Estimates, from a fitted model

# ML-estimated bulk modulus [GPa]; ML-estimated enthalpy of formation [eV per atom]; ML-estimated elastic modulus [GPa]; ML-estimated room-temperature thermal conductivity [W m⁻¹ K⁻¹]
Cr0.92Fe0.08 | 180 0.08 290 16
LuB2Se2 | 59 -1.03 100 11
P0.99Te0.01 | 24 -0.02 47 14
SnVHO4 | 140 -1.99 190 4.1
Fe(NO3)3 | 23 -0.50 30 2.5
Ce2IrAl8 | 90 -0.58 140 10
hafnium dinitride | 310 -1.31 450 24
CsLi3 | 5.9 0.01 6.4 20
HInSc4O8 | 160 -3.26 180 4.4
iridium(III) iodide | 23 -0.22 34 2.0
TmTaPt2Sn2 | 140 -0.92 170 4.1
NiBMo | 290 -0.39 390 24
LuTiO3 | 170 -3.54 200 3.3
Ni3Bi (Pm-3n) | 150 -0.01 130 17
Mn6Sn5 (C2/c) | 69 -0.07 110 6.5
PrScTlNO6 | 75 -2.26 80 1.3
Ce0.75Sm0.25Ti2O6 (C2/c) | 160 -3.45 180 2.9
HfFe6Cu6 | 150 -0.01 170 17
CoFe0.8Cr1.2O4 | 180 -1.93 190 7.0
CaBeO2 | 120 -3.19 170 9
Ag2BaW2O12K8 | 41 -1.96 45 0.8
PtFeSe2 (R-3m) | 65 -0.36 72 4.0
Re0.95Yb0.05 | 340 -0.02 350 21
Be1.9Hg0.1GeO4 | 180 -2.56 200 10
ErSb9Te7Se8 | 42 -0.33 48 0.67
TmMn4P12 | 140 -0.51 250 6.6
Li2DyRh | 57 -0.34 51 46
Au0.18Pd0.82Te2 | 63 -0.27 72 13
Li2BeSi2O6 | 100 -2.98 160 4.9
Mg0.99Mn0.01O2H2 | 41 -1.92 90 16
Y0.97V0.03Ni6 | 160 -0.28 190 33
Ni(WO3)2 | 220 -1.95 230 5.3